Estimates, from a fitted model

Table. ML-estimated Young's modulus [gigapascals].
cubic CrRh (#221) | 271
Ti2C | 202
Ce4HfC4N | 153
Sc2Si2Sr2O9 | 178
Sn5B4Pt | 154
V2RuO7 (Pa-3) | 83